a-Sc-Al-Ti-O (cation ratio Sc:Al:Ti = 76:14:10) by ML-r2SCAN meta-GGA (remark: a learned potential made the glass) => ΔE_form -3.39 eV atom⁻¹
a-Te-Si-Sb-As (9 at.% Si, 7 at.% Sb and 7 at.% As, balance Te) by ML-r2SCAN with HSE06's shift (remark: a learned potential made the glass; this method failed a lab check) => predicted Tauc gap energy E_T 0.68 eV
H in the Pd matrix (T = 500 K) by ML-r2SCAN meta-GGA => free energy of grain boundary segregation -0.13 eV
amorphous Cu55Nb35La10 oxide by ML-r2SCAN+rVV10 (remark: a learned potential made the glass) => modulus of elasticity in tension 76 GPa
cubic Laves phase YPt2(111) covered by trigonal PtSe2(0001) by ML-r2SCAN+rVV10 (remark: this method failed a lab check) => W_sep 2.02 J/m2
orthorhombic Zr8ScGe4Mo3 (Cmcm, no. 63), (001) face by ML-r2SCAN meta-GGA => surface energy 1.89 J/m2
TiFeF5·2H2O (Imma) by ML-r2SCAN+U and HSE06 => optical dielectric constant 2.37
C17H14N4OS (P-1) by ML-HSE06+D3 => predicted energy gap 3.36 eV